Surrogate-model predictions

When Lu vacancy in Na3LuO3 (P21/c) is calculated with ML-DFT-HSE06 (remark: further charges may be stable), the (0/1+) donor level above the valence band is 0.87 eV.
We ran ML-r2SCAN+rVV10 on tetragonal MgF₂ (110) on top of monoclinic Ba₂ZnO₃ (001) (remark: this method failed a lab check) and found that its work per unit area to separate the interface into two free surfaces is 0.97 J m⁻².
We ran ML-r2SCAN+rVV10 on rhombohedral LiNbO₃ (11-20) on top of chalcopyrite MgGeAs₂ (100) (remark: this method failed a lab check) and found that its work per unit area to separate the interface into two free surfaces is 1.04 J m⁻².
When a-SiO₂/a-HfO₂ (oxide layer: 75% V + 25% P) is calculated with ML-DFT-r2SCAN (remark: a learned potential made the glass; this method failed a lab check; the HfO2 is largely crystalline), the ΔV_th is -0.303 V.
When Zn3InGaO6 (R3m) is calculated with ML-DFT-HSE06, the high-frequency dielectric constant is 3.77.
When In₀.₁₂₅Al₀.₀₆₂₅Ga₀.₈₁₂₅As₀.₁₂₅Sb₀.₈₇₅/InP₀.₈₁₂₅Sb₀.₁₈₇₅, pseudomorphic on InP₀.₈₁₂₅Sb₀.₁₈₇₅(110) is calculated with ML-HSE06 + spin-orbit coupling (remark: this method failed a lab check), the conduction band offset ΔE_c (positive if lower in In₀.₁₂₅Al₀.₀₆₂₅Ga₀.₈₁₂₅As₀.₁₂₅Sb₀.₈₇₅) is -0.48 eV.
When the Cd (10-10)/TiS₃ monolayer contact is calculated with ML-r2SCAN+rVV10 with HSE06 band edges (remark: this method failed a lab check), the n-type Schottky barrier is 0.17 eV.
We ran ML-DFT-r2SCAN on V₃MgC (Cmcm, no. 63) (remark: without LO-TO splitting) and found that its highest optical phonon frequency at Γ is 719 cm⁻¹.
When the (001) surface of SGa₂C (I-42d, no. 122) (from the bulk band edges) is calculated with ML-DFT-HSE06, the ionization potential (IP) is 5.49 eV.
When AuHf on amorphous SiO2 is calculated with ML-DFT-r2SCAN (remark: a learned potential made the glass; this method failed a lab check), the effective work function of the metal on the dielectric is 3.99 eV.
When the Pb (100)/antimonene monolayer contact is calculated with ML-r2SCAN+rVV10 with HSE06 band edges (remark: this method failed a lab check), the n-type Schottky barrier is 0.68 eV.
We ran ML-DFT-r2SCAN on Ti3VIn9Ni3 (P2/m) and found that its ΔH_f is -0.22 eV/atom.
When orthorhombic NiGe (011) on top of tetragonal Sr₄P₂O (001) is calculated with ML-r2SCAN+rVV10 (remark: this method failed a lab check), the work per unit area to separate the interface into two free surfaces is 1.23 J m⁻².
We ran ML-DFT-HSE06 on the (010) surface of Li₃SbSe₄ (Pmn2₁, no. 31) (from the bulk band edges) and found that its ionization potential (IP) is 6.44 eV.
When BaGeO₃/KTa₀.₅Sb₀.₅O₃, pseudomorphic on SrZrO₃(001) is calculated with an ML model of a dielectric-dependent hybrid + spin-orbit coupling (remark: this method failed a lab check), the conduction band offset ΔE_c (positive if lower in BaGeO₃) is 2.32 eV.
We ran ML-r2SCAN+rVV10 on TiAgAu (Pnma) and found that its B_0 is 141 GPa.